Estimates for ideal, clean interfaces

R-3m RbLaS2(10-11) on Fm-3m SnTe(111) by ML-r²SCAN+rVV10 → separation work 0.59 J m-2
film of marcasite-type NiSb2(010) on orthorhombic GeAsSe(001) by ML-r²SCAN+rVV10 (remark: this method failed a lab check: work of separation) → separation work 0.31 J m-2
film of hexagonal AlB2(10-11) on monoclinic NbAs2(20-1) by ML-r²SCAN+rVV10 → separation work 1.97 J m-2
Pm-3m NbRh3(110) on Fm-3m KI(100) by ML-r²SCAN+rVV10 (remark: this method failed a lab check: work of separation) → separation work 0.85 J m-2
film of cubic Fe(110) on tetragonal Hf2Ge(101) by ML-r²SCAN+rVV10 → separation work 3.41 J m-2
Pm-3m ZrRh3(110) on Pm-3m ZrRu(100) by ML-r²SCAN+rVV10 → separation work 5.1 J m-2
film of tetragonal WSi2(001) on tetragonal Sn(101) by ML-r²SCAN+rVV10 → separation work 1.68 J m-2
film of face-centered cubic Ni(110) on rhombohedral KErS2(10-14) by ML-r²SCAN+rVV10 (remark: this method failed a lab check: work of separation) → separation work 1.46 J m-2